crystal, symmetry, method, remark, result
TiN (001)/HfSiO4 (101), -, ML-r²SCAN+rVV10, this method failed a lab check, work of separation 1.3 J m-2
Fr4KNaPd3Te6, "P4/nmm, No. 129", "ML-r²SCAN, quasi-harmonic to first order", -, r²SCAN orientation-averaged coefficient of linear thermal expansion at 300 K 26 ppm/K